{"formula": "Tb2Cu5Sn5Ru2", "sg": "Immm", "xc": "ML-r2SCAN", "formation enthalpy [eV atom⁻¹]": -0.30}
{"formula": "Ga4SiAs2Te", "sg": "I-42m", "xc": "ML-r2SCAN+rVV10", "formation enthalpy [eV atom⁻¹]": -0.29}
{"formula": "Al8B4C3", "sg": "Pbcn", "xc": "ML-r2SCAN", "formation enthalpy [eV atom⁻¹]": -0.10}
{"formula": "Ca3Si2", "sg": "P43212", "xc": "ML-r2SCAN", "formation enthalpy [eV atom⁻¹]": -0.49}